Estimates, from a fitted model

Columns: ML-estimated bandgap [electron volts]; ML-estimated Youngs modulus [GPa]; ML-estimated Debye temperature Θ_D [K]
NdNa3O4 is 3.66, 90, 421
Ir0.67Se1.8Te0.2 is 0.68, 120, 247
Lu0.2Y0.8N is 1.67, 310, 559
Sr0.95Zn0.05TiO3 is 3.22, 260, 512
Ge0.957Ti0.043O2 is 4.56, 140, 500
AlAs0.8Sb0.2 (F-43m) is 1.78, 100, 363
Cs2Pd2.7Pt0.3Se4 is 1.26, 21, 126
ScTaO4 is 5.13, 230, 510
KNdAl4Se8 is 2.82, 41, 217
Mg(BrO3)2 is 5.49, 42, 279
Ba3SiSe5 is 2.88, 47, 196
Rb0.5GePb1.75S3.2O0.8 is 2.25, 38, 183
In2SiCdS6 (Fdd2) is 2.82, 50, 240
Cs2MgS8Sn3 is 2.61, 31, 191
RbICl2O2 is 3.60, 17, 147
LiBi2.98Eu0.02Cl2O4 is 3.27, 60, 220
NaGaS2 is 3.55, 39, 265
Ba0.04Sr1.96SiO4 is 6.57, 120, 450
Ba4As2.08Ge0.52 is 0.47, 40, 172
CsGa0.2Sn0.8 is 0.67, 17, 120
K2GeTeO6 is 4.09, 100, 409
YMo0.5Cr0.5B4 is 0.18, 430, 839
K4GeTe4 is 1.68, 17, 143
BaTl2SiSe4 is 2.06, 31, 146